* Hf2MnO5 (No. 63): ML-r2SCAN+U modulus of rigidity (G) 59 GPa
* Al4Ho5 (No. 193): ML-r²SCAN modulus of rigidity (G) 36.8 GPa
* C10H10Cl4I2N2O2U (No. 12): ML-r²SCAN modulus of rigidity (G) 5.1 GPa
* Au2La6C (No. 14): ML-r²SCAN modulus of rigidity (G) 14.8 GPa
* Zr6Y2SrN9 (No. 166): ML-PBEsol modulus of rigidity (G) 153 GPa
* Ce2Hf2Sn12As2Rh5 (No. 12): ML-PBEsol modulus of rigidity (G) 50 GPa
* Al8RuO15 (Pmm2): ML-r²SCAN modulus of rigidity (G) 104 GPa
* Ag3Y4LiF16 (No. 12): ML-r²SCAN modulus of rigidity (G) 28.3 GPa
* Cu2Mn3Y (No. 191): ML-r²SCAN modulus of rigidity (G) 50 GPa
* ZnPd2Ca2 (No. 71): ML-r²SCAN modulus of rigidity (G) 28.5 GPa
* MnTaS4 (P2/m): ML-r2SCAN+rVV10 modulus of rigidity (G) 23.3 GPa
* W2TaN5 (No. 61): ML-r²SCAN modulus of rigidity (G) 167 GPa